Learned estimates of DFT results for known or invented materials (not calculations).

ML-r2SCAN run on trigonal BaIr2Pt2Sc2SrZn2 (#156) finished: bulk modulus B = 72 GPa
ML-HSE06 run on monoclinic O11Se2V2 (#15), molybdenum substitutional on vanadium (remark: further charges may be stable) finished: (+/0) thermodynamic transition level above the valence band edge = 2.51 eV
ML-r2SCAN run on Mg4SnSe2S3 (I4/mmm) finished: optical dielectric constant calculated with r2SCAN = 9.0
ML-r2SCAN+rVV10 run on rock-salt LiI (110) deposited on β-SiB3 (110), lattice match 2 (remark: this method failed a lab check) finished: work of interfacial separation = 0.75 J/m^2
ML-HSE06 with spin–orbit coupling run on InGaP (50% In)/InAlP (37.5% In) heterojunction, (001) orientation, at the in-plane lattice constant of In0.1875Al0.8125As (remark: this method failed a lab check) finished: VBO (In0.5Ga0.5P − In0.375Al0.625P) = 0.28 eV
ML-r2SCAN run on tetragonal Ga5Mg4Y (#123) finished: E_f = -0.26 eV per atom
ML-r2SCAN+rVV10 run on hexagonal Bi4O3 (#176), paired O-on-Bi and Bi-on-O antisites, charge: 0 finished: total energy change on exchanging the positions of two nearby atoms = 3.46 eV
ML-r2SCAN run on largely disordered AgZr on amorphous HfO2 (remark: a learned potential made the glass; this method failed a lab check) finished: metal gate effective work function = 3.56 eV
ML-r2SCAN+U run on MoSeO6 (P1) finished: G-modulus = 44.7 GPa
ML-r2SCAN+rVV10 run on Si0.5W0.5OxNy glass (N/(N+O) = 0.67) (remark: a learned potential made the glass) finished: formation energy = -1.35 eV per atom
ML-r2SCAN+rVV10 with HSE06 band edges run on single-layer BiOBr on a NiTe2 electrode (remark: this method failed a lab check) finished: electron injection barrier = -0.15 eV
ML-r2SCAN+rVV10 run on single-layer PtS2 on a Mg (0001) electrode finished: unrelaxed separation energy per unit area = 2.00 J/m^2
ML-HSE06 run on rhombohedral O24Pd3Se6Sr4Ta2 (#146) finished: high-frequency dielectric constant = 3.54
ML-r2SCAN+rVV10 run on rhombohedral Mn3Yb2 (#166) finished: bulk modulus B = 43.0 GPa
ML-r2SCAN with HSE06 band edges run on cubic tungsten(IV) oxide (#227), hydrogen in an interstitial position (remark: further charges may be stable) finished: (+/0) thermodynamic transition level above the valence band edge = 1.56 eV
ML-r2SCAN with HSE06 band edges run on cubic Cd4OS3 (#215), lithium substitutional on cadmium (remark: further charges may be stable) finished: (0/-) thermodynamic transition level above the valence band edge = 0.59 eV